Approximate values from a learned model for materials that may not exist (not simulated directly):

ML-r²SCAN gives NbMo9 (space group P4/mmm) an imaginary dielectric function ε_2 (interband only) at 1 eV of 28.

ML-r²SCAN predicts that Zr6Ta4Nb5Al3Ga2 (space group Cmcm, no. 63) has an imaginary dielectric function ε_2 (interband only) at 1 eV of 44.

ML-r²SCAN gives Sc6NiSb2 (space group P-62m) an imaginary dielectric function ε_2 (interband only) at 1 eV of 24.

ML-r²SCAN gives Hf3In2RuAu (space group Pm-3m) an imaginary dielectric function ε_2 (interband only) at 1 eV of 31.

ML-r²SCAN predicts that Sr2Pd4InGe (space group P-3m1) has an imaginary dielectric function ε_2 (interband only) at 1 eV of 7.

ML-r²SCAN predicts that La3Mg6BIrRh4 (space group R-3m) has an imaginary dielectric function ε_2 (interband only) at 1 eV of 30.

ML-r²SCAN predicts that Li5As (space group Amm2, no. 38) has an imaginary dielectric function ε_2 (interband only) at 1 eV of 5.4.

ML-r²SCAN gives RuZn2Al4 (space group R-3m, no. 166) an imaginary dielectric function ε_2 (interband only) at 1 eV of 23.